# A fitted model's guesses for known or invented materials (not simulated directly)

ZrLi2GeSe4 (11-1) surface [P2/m, No. 10]
functional: ML-DFT (r2SCAN)
valence band maximum below the vacuum level: 4.88 eV

Co2Ni4Ag3Ir3C3 [P-4]
functional: ML-DFT (r2SCAN)
Drude plasma energy ħΩ_p: 2.56 eV

BiNb2PrSr4O12 [P2_1/c, No. 14]
functional: ML-DFT (r2SCAN)
conduction-band effective mass: 1.01 m₀

monolayer ZrSe2 on HfTe2
functional: ML-r2SCAN+rVV10
unrelaxed W_sep: 0.24 J m-2